Machine-learning estimates for real and hypothetical materials:

Bi4SnS7 (space group P-3m1) / ML-r2SCAN+rVV10 and r2SCAN / mean longitudinal polar phonon 25.8 meV
Lu2TaCoSe4 (space group P2_1/c) / ML-r2SCAN / mean longitudinal polar phonon 23.0 meV